Machine-learning estimates, not calculations

Interstitial Cr next to interstitial vanadium (V, which isn't a vacancy) in monoclinic HfO2 (P21/c) was studied in ML-estimated DFT-HSE06, where its binding energy (positive if they attract) (Cr_i(0) + vanadium_i(0) → Cr_i–vanadium_i(0)) equals 0.79 eV.
Se on O's site next to interstitial K in wurtzite BeO was studied in surrogate HSE06, where its pair binding energy (Se_O(0) + K_i(+1) → Se_O–K_i(+1)) equals 0.22 eV.
Within surrogate HSE06, the V_O-Ni_i pair in MgO (Fm-3m) is found to have a reaction energy gain for v_O(+2) + Ni_i(+1) → v_O–Ni_i(+3) of -0.51 eV.
Within ML-predicted r2SCAN, Pt(i) in the +2 charge state in rhombohedral YOF is found to have a migration barrier of 2.09 eV.